Rough figures, taken from calculations and perturbed at random.

At the approximate HSE06 + spin-orbit coupling level, the VBO (In0.1875Al0.1875Ga0.625As0.3125Sb0.6875 relative to In0.5Al0.0625Ga0.4375Sb) for In0.1875Al0.1875Ga0.625As0.3125Sb0.6875/In0.5Al0.0625Ga0.4375Sb on GaSb(001) is about -0.11 eV.
With the approximate dielectric-dependent hybrid + spin-orbit coupling functional, the VBO (KNb0.5Sb0.5O3 relative to AgTaO3) for KNb0.5Sb0.5O3/AgTaO3 on LSAT(001) works out to about -1.2 eV.
Going by approximate HSE06 + spin-orbit coupling, the VBO (InAs0.5P0.5 relative to InAs0.875P0.125) for an InAsP (50% P)/InAsP (12.5% P) heterostructure, strained to InAs0.875P0.125 (110) should be -0.2 eV.
The approximate dielectric-dependent hybrid + spin-orbit coupling prediction for the VBO (PbHf0.75Ti0.25O3 relative to LaSc0.75Y0.25O3) of a PbHf0.75Ti0.25O3/LaSc0.75Y0.25O3 heterostructure, strained to PbHf0.75Ti0.25O3 (001) is 0.94 eV.
Estimated VBO (GaN relative to Al0.1875Ga0.8125N) for GaN/Al0.1875Ga0.8125N on ZnO(0001) (remark: this method failed a lab check: barrier for holes) (approximate HSE06 + spin-orbit coupling): 0.10 eV.
Q: What is the approximate HSE06 + spin-orbit coupling VBO (In0.9375Al0.0625P relative to In0.5625Ga0.4375As) for an InAlP (93.75% In)/InGaAs (56.25% In) heterostructure, strained to InP (110)? A: about -0.4 eV.
The table lists the approximate dielectric-dependent hybrid + spin-orbit coupling VBO (PbHf0.75Ti0.25O3 relative to PbSnO3) for a PbHf0.75Ti0.25O3/PbSnO3 heterostructure, strained to KTaO3 (001) as about 0.45 eV.
Our approximate HSE06 + spin-orbit coupling estimate of the VBO (GaAs relative to In0.5625Al0.0625Ga0.375P) for a GaAs/In0.5625Al0.0625Ga0.375P heterostructure, strained to GaAs (001) is about 0.4 eV.
The approximate HSE06 + spin-orbit coupling functional places the VBO (GaAs0.5625Sb0.4375 relative to Zn0.6875Cd0.3125Se0.5625Te0.4375) for a GaAsSb (43.75% Sb)/Zn0.6875Cd0.3125Se0.5625Te0.4375 heterostructure, strained to GaAs0.5625Sb0.4375 (110) at 0.54 eV.
The VBO (In0.8125Ga0.1875As0.875Sb0.125 relative to InAs0.5625Sb0.4375) that approximate HSE06 + spin-orbit coupling assigns to an In0.8125Ga0.1875As0.875Sb0.125/InAsSb (43.75% Sb) heterostructure, strained to InP0.5Sb0.5 (001) (remark: a layer has next to no gap) is about -0.1 eV.
Note that the approximate HSE06 + spin-orbit coupling VBO (AlAs0.5P0.5 relative to GaAs0.8125P0.1875) for AlAs0.5P0.5/GaAs0.8125P0.1875 on GaAs(110) is -0.7 eV.
With approximate HSE06 + spin-orbit coupling, the VBO (Al0.6875Ga0.3125N relative to Al0.4375Ga0.5625N) for Al0.6875Ga0.3125N/Al0.4375Ga0.5625N on GaN(0001) (remark: this method failed a lab check: barrier for holes) is -0.01 eV.
